# Neural-network predictions for possibly hypothetical materials

an ML model of a dielectric-dependent hybrid+SOC gives the junction between Sr0.5Ca0.5SnO3 and K0.5Ag0.5NbO3 on SrHf0.75Ti0.25O3(001) (remark: this method failed a lab check) an Ec(K0.5Ag0.5NbO3) - Ec(Sr0.5Ca0.5SnO3) of -0.8 eV.